Machine-learning estimates, not calculations

ML-predicted HSE06 gives one Hf atom in an interstitial position in the first coordination shell of one Li atom in an interstitial position in monoclinic HfO2 a pair binding energy at total charge +4 of -0.42 eV.